# Machine-learning estimates for real and hypothetical materials (not calculations)

* β-Al1.25In0.5Ga0.25O3/β-Al1.5Ga0.5O3 on β-Al0.75Ga1.25O3(−201): an ML model of a dielectric-dependent hybrid + SOC (remark: this method failed a lab check) conduction band offset of the second layer with respect to the first layer 0.7 eV
* interface of β-Al0.25In0.5Ga1.25O3 with β-AlGaO3, pseudomorphic on β-Al0.5Ga1.5O3(−201): an ML model of a dielectric-dependent hybrid + SOC (remark: this method failed a lab check) conduction band offset of the second layer with respect to the first layer 1.0 eV
* interface of β-In0.25Al0.75GaO3 with β-Ga0.5Al1.5O3, pseudomorphic on β-Ga2O3(−201): an ML model of a dielectric-dependent hybrid + SOC (remark: this method failed a lab check) conduction band offset of the second layer with respect to the first layer 0.7 eV
* interface of Ba0.5Pb0.5Hf0.75Sn0.25O3 with BaTi0.75Sn0.25O3, pseudomorphic on SrSnO3(001): an ML model of a dielectric-dependent hybrid + SOC (remark: this method failed a lab check) conduction band offset of the second layer with respect to the first layer -1.2 eV
* PbZrO3/Ba0.5Sr0.5HfO3 on PbZrO3(001): an ML model of a dielectric-dependent hybrid + SOC (remark: this method failed a lab check) conduction band offset of the second layer with respect to the first layer 1.4 eV
* interface of AgTaO3 with Na0.5K0.5NbO3, pseudomorphic on La0.5Y0.5Al0.5Lu0.5O3(001): an ML model of a dielectric-dependent hybrid + SOC (remark: this method failed a lab check) conduction band offset of the second layer with respect to the first layer -0.7 eV
* interface of β-Ga0.5Al1.5O3 with β-Ga1.25Al0.75O3, pseudomorphic on β-Ga2O3(001): an ML model of a dielectric-dependent hybrid + SOC (remark: this method failed a lab check) conduction band offset of the second layer with respect to the first layer -0.6 eV
* interface of β-Al0.75In0.5Ga0.75O3 with β-Ga1.25Al0.75O3, pseudomorphic on β-Al0.25In0.5Ga1.25O3(010): an ML model of a dielectric-dependent hybrid + SOC (remark: this method failed a lab check) conduction band offset of the second layer with respect to the first layer 0.6 eV
* interface of β-Al0.25In0.5Ga1.25O3 with β-Al1.5In0.25Ga0.25O3, pseudomorphic on β-Al0.25Ga1.75O3(010): an ML model of a dielectric-dependent hybrid + SOC (remark: this method failed a lab check) conduction band offset of the second layer with respect to the first layer 1.3 eV
* interface of YScO3 with Pb0.5Sr0.5TiO3, pseudomorphic on KNbO3(001): an ML model of a dielectric-dependent hybrid + SOC (remark: this method failed a lab check) conduction band offset of the second layer with respect to the first layer -3.0 eV
* interface of Ba0.5Pb0.5Hf0.5Ti0.5O3 with Ba0.5Sr0.5Zr0.75Sn0.25O3, pseudomorphic on Ba0.5Ca0.5HfO3(001): an ML model of a dielectric-dependent hybrid + SOC (remark: this method failed a lab check) conduction band offset of the second layer with respect to the first layer 1.5 eV
* interface of β-AlGaO3 with β-Ga0.5Al1.5O3, pseudomorphic on β-Al0.5Ga1.5O3(001): an ML model of a dielectric-dependent hybrid + SOC (remark: this method failed a lab check) conduction band offset of the second layer with respect to the first layer 0.4 eV
* interface of Pb0.5Ba0.5TiO3 with AgSbO3, pseudomorphic on Ba0.5Pb0.5Hf0.75Ti0.25O3(001): an ML model of a dielectric-dependent hybrid + SOC (remark: this method failed a lab check) conduction band offset of the second layer with respect to the first layer -1.7 eV
* interface of β-Ga1.5In0.5O3 with β-Ga0.5Al1.5O3, pseudomorphic on β-Al1.25Ga0.75O3(001): an ML model of a dielectric-dependent hybrid + SOC (remark: this method failed a lab check) conduction band offset of the second layer with respect to the first layer 1.9 eV
* interface of NaNbO3 with PbGe0.75Hf0.25O3, pseudomorphic on CaZr0.5Ge0.5O3(001): an ML model of a dielectric-dependent hybrid + SOC (remark: this method failed a lab check) conduction band offset of the second layer with respect to the first layer 0.6 eV
* interface of LaScO3 with La0.5Bi0.5Al0.25Sc0.75O3, pseudomorphic on NaTaO3(001): an ML model of a dielectric-dependent hybrid + SOC (remark: this method failed a lab check) conduction band offset of the second layer with respect to the first layer -1.8 eV